Surrogate-model predictions

ML-r2SCAN+rVV10 run on C2/m NbSb2(20-1) on Fd-3m MgSc2S4(100) (remark: this method failed a lab check: work of separation) finished: work per unit area to separate the interface into two free surfaces = 0.65 J m-2
ML-r2SCAN+rVV10 run on film of monoclinic CuAl (11-2) on orthorhombic Ga (111) finished: work per unit area to separate the interface into two free surfaces = 2.2 J m-2